Estimates, from a fitted model

# ML-estimated C11 [GPa]; ML-estimated thermal conductivity k [W/m·K]; ML-estimated temperature of fusion [kelvins]
CsKAlF5, 48.3 1.21 994
CaAsRh (No. 194), 158 11.8 1554
Ni2Mo, 366 40.9 1738
strontium bromate, 56 1.63 776
potassium hexabromopalladate, 22.2 0.78 686
CdMnKI2Br3, 25.8 0.60 710
TmFe4As12, 245 2.82 1365
W0.55Pt0.45, 518 22.9 2464